Machine-learning estimates for known or invented materials (not simulated directly)

formula	symmetry	theory	phonon-limited resistivity at 300 K [μΩ cm]
Ti$_2$TaPbC$_2$	P6$_3$/mmc, #194	ML-r²SCAN	17.7
Nb5Si3	I4/mcm	ML-PBEsol + spin-orbit coupling	35.0
YMg$_3$Cu$_2$	P4/mmm, #123	ML-r²SCAN	14.1
Co$_5$Pd$_3$	P4/mmm, #123	ML-GGA-PBEsol	3.27
TiV$_3$Ga$_2$C$_2$	P3m1, #156	ML-r²SCAN	32.1
CuZnTe$_2$	P$\bar{3}$m1, #164	ML-GGA-PBEsol	31.6
LaRhSb$_2$	P4/nmm, #129	ML-GGA-PBEsol	58
Al$_6$Cr$_{11}$Ge$_{18}$Pt$_{33}$	Pmmm, #47	ML-r²SCAN	65
DyAu2Ge2	I4/mmm	ML-GGA-PBEsol	27.0
La$_4$PtSn	P2$_1$/m, #11	ML-r²SCAN	195
KLiZnSbP	P4/nmm, #129	ML-r²SCAN	24.2
Al3Ga3Pd4	R3m	ML-r²SCAN	14.3
Zr2CuGe	P21/m	ML-r²SCAN	51
Pa$_3$C$_2$As	P6$_3$/mmc, #194	ML-r²SCAN	62
Sc$_4$NiZn$_3$	P4/mmm, #123	ML-r²SCAN	25.8
LaAl$_3$ (lanthanum trialuminide)	Pm$\bar{3}$m, #221	ML-PBEsol + spin-orbit coupling	17.0
Sc$_3$MgO	Pm$\bar{3}$m, #221	ML-r²SCAN	27.7
Ca$_7$Dy$_3$SnB$_2$N	I4/mmm, #139	ML-r²SCAN	83
Fe$_5$Cu$_4$	C222, #21	ML-GGA-PBEsol	5.9
ThOsAlH2	P63/mmc	ML-r²SCAN	33.0
Zr$_3$Al$_2$ZnIn$_6$Ir$_6$Ru$_3$	Pmmm, #47	ML-r²SCAN	16.0
AgNTe$_2$	Cmmm, #65	ML-r²SCAN	36.8
VNi$_4$O$_{12}$	Im$\bar{3}$m, #229	ML-r²SCAN	38.7
Ba$_{18}$Sc$_2$Ga$_6$Pt$_3$Rh$_5$	P3m1, #156	ML-r²SCAN	134